Rough figures, taken from calculations and perturbed at random.

For the migration energy in the (0 0 1) plane of Mn migration by the interstitial mechanism in WS2 (P63/mmc, bulk 2H, charge 0, unpaired electrons: 3) (remark: In r2SCAN, at the highest saddle, 1.0 electrons are in levels that lie above the host's conduction edge or under 0.15 eV below it, so they may be the host's, and the defect may not hold this charge there), approximate r2SCAN yields about 0.56 eV.
In the approximate r2SCAN description of interstitial Ge diffusion in hafnium silicate (I4$_1$/amd, zircon-type, net charge +4) (remark: r2SCAN's barrier changed by +0.46 eV from the smaller supercell to the larger, so it may not be converged in the cell's size), the energy barrier for migration along [0 0 1] is about 1.5 eV.
The migration energy (E$_m$) for three-dimensional transport for interstitial He diffusion in yttrium oxide (Ia$\bar{3}$, bixbyite, net charge 0), according to approximate HSE06, is 1.15 eV.
Modelling interstitial H diffusion in lanthanum aluminate (R$\bar{3}$c, rhombohedral, singly positive) with approximate r2SCAN, one finds that the migration energy (E$_m$) for three-dimensional transport is about 0.3 eV.
The short answer is that the approximate r2SCAN migration energy (E$_m$) for three-dimensional transport for H migration by the interstitial mechanism in TaC (Fm-3m, rock-salt) is about 0.59 eV.
